ML estimates for real and hypothetical materials (not first-principles results)

Calculations on Ca2Sn3O8 [P63mc] (at 300 K) with ML-r2SCAN yield an isotopically pure κ<sub>ph</sub> of 6.8 W m-1 K-1.

Calculations on Sr<sub>2</sub>Si<sub>2</sub>S<sub>6</sub> [P2<sub>1</sub>/c, no. 14] (300 K) with ML-r2SCAN yield an isotopically pure κ<sub>ph</sub> of 1.01 W m-1 K-1.

With ML-r²SCAN+rVV10, we obtain for Ca<sub>3</sub>Ga<sub>2</sub>O<sub>6</sub> [I4/mmm, no. 139] a directionally averaged lattice thermal conductivity κ<sub>l</sub> at room temperature for a monoisotopic composition (Peierls–Boltzmann equation, r2SCAN) of 4.1 W m-1 K-1.

With ML-r2SCAN, we obtain for ScC<sub>6</sub>As [P6<sub>3</sub>mc, no. 186] (300 K) an isotopically pure κ<sub>ph</sub> of 3.20 W m-1 K-1.